Surrogate-model predictions

We ran ML-predicted r2SCAN+rVV10 on rhombohedral IrF$_3$(01$\bar{1}$2) grown on monoclinic ScAl$_3$N$_4$(010) [wurtzite (11-20)] and found that its W$_{sep}$ is 2.69 J/m^2. When Pm-3m MgPd(110) on Fd-3m ZnAl2O4(110) is calculated with ML-predicted r2SCAN+rVV10 (remark: this method failed a lab check: work of separation), the W$_{sep}$ is 1.53 J/m^2. When Im-3m Mo(110) on F-43m ZnTe(100) is calculated with ML-predicted r2SCAN+rVV10 (remark: this method failed a lab check: work of separation), the W$_{sep}$ is 2.12 J/m^2. We ran ML-predicted r2SCAN+rVV10 on Sr(001) in contact with SiO$_2$(100) (rutile type) (remark: this method failed a lab check: a work of adhesion's change between two substrates) and found that its W$_{sep}$ is 0.87 J/m^2. We ran ML-predicted r2SCAN+rVV10 on cubic ErSb(100) grown on cubic InP(100) (remark: this method failed a lab check: work of separation) and found that its W$_{sep}$ is 1.21 J/m^2. We ran ML-predicted r2SCAN+rVV10 on tetragonal Co$_2$B(110) grown on rhombohedral RbNdO$_2$(0001) (remark: this method failed a lab check: work of separation) and found that its W$_{sep}$ is 0.6 J/m^2. We ran ML-predicted r2SCAN+rVV10 on hexagonal Hf$_3$Al$_3$C$_5$(0001) grown on pyrite-type RuTe$_2$(111) (remark: this method failed a lab check: work of separation) and found that its W$_{sep}$ is 2.01 J/m^2. When hexagonal Sr(0001) grown on tetragonal Bi$_2$O$_2$Se(103) is calculated with ML-predicted r2SCAN+rVV10 (remark: this method failed a lab check: work of separation), the W$_{sep}$ is 1.8 J/m^2. When orthorhombic AlTaO$_4$(010) grown on cubic ScAuSn(100) is calculated with ML-predicted r2SCAN+rVV10, the W$_{sep}$ is 1.73 J/m^2. We ran ML-predicted r2SCAN+rVV10 on cubic YPd$_3$(110) grown on orthorhombic PbZrO$_3$(001) (remark: this method failed a lab check: work of separation) and found that its W$_{sep}$ is 1.8 J/m^2. When bcc Ta(110) grown on orthorhombic Co$_2$Si(001) is calculated with ML-predicted r2SCAN+rVV10, the W$_{sep}$ is 4.73 J/m^2. We ran ML-predicted r2SCAN+rVV10 on MoSi2-type TaNi$_2$(001) grown on hexagonal TaB$_2$(10$\bar{1}$2) and found that its W$_{sep}$ is 5.11 J/m^2. When Fm-3m K2PdCl6(111) on R-3m Bi2Te3(0001) is calculated with ML-predicted r2SCAN+rVV10, the W$_{sep}$ is 0.22 J/m^2. When cubic SrHg(100) grown on chalcopyrite CuAlTe$_2$(001) is calculated with ML-predicted r2SCAN+rVV10 (remark: this method failed a lab check: work of separation), the W$_{sep}$ is 1.44 J/m^2. We ran ML-predicted r2SCAN+rVV10 on Fd-3m C(110) on Fm-3m LiI(110) and found that its W$_{sep}$ is 0.48 J/m^2. We ran ML-predicted r2SCAN+rVV10 on cubic LaPt$_2$(111) grown on rhombohedral In$_6$WO$_{12}$(0001) (remark: this method failed a lab check: work of separation) and found that its W$_{sep}$ is 2.03 J/m^2. We ran ML-predicted r2SCAN+rVV10 on P63/m Nb3Se4(11-20) on Pnma ThS2(001) (remark: this method failed a lab check: work of separation) and found that its W$_{sep}$ is 0.77 J/m^2. We ran ML-predicted r2SCAN+rVV10 on Y(0001) in contact with X1 oxyorthosilicate-type La$_2$SiO$_5$(100) (remark: this method failed a lab check: a work of adhesion's change between two substrates) and found that its W$_{sep}$ is 1.42 J/m^2. When P6/mmm YSi2(10-10) on P4/mmm MnPt(101) is calculated with ML-predicted r2SCAN+rVV10, the W$_{sep}$ is 2.86 J/m^2. When cubic Si(111) grown on rhombohedral RbHoS$_2$(0001) is calculated with ML-predicted r2SCAN+rVV10, the W$_{sep}$ is 0.32 J/m^2. We ran ML-predicted r2SCAN+rVV10 on Pm-3m NiAl(110) on Pnma BaCu2Se2(101) (remark: this method failed a lab check: work of separation) and found that its W$_{sep}$ is 1.53 J/m^2. When cubic Laves phase PrPt$_2$(110) grown on rutile RuO$_2$(100) is calculated with ML-predicted r2SCAN+rVV10, the W$_{sep}$ is 3.61 J/m^2. We ran ML-predicted r2SCAN+rVV10 on Pm-3m Ni3Si(110) on Pnma Ca3AsN(100) (remark: this method failed a lab check: work of separation) and found that its W$_{sep}$ is 2.3 J/m^2. We ran ML-predicted r2SCAN+rVV10 on R-3m B6As(0001) on Fm-3m HfO2(111) and found that its W$_{sep}$ is 2.23 J/m^2.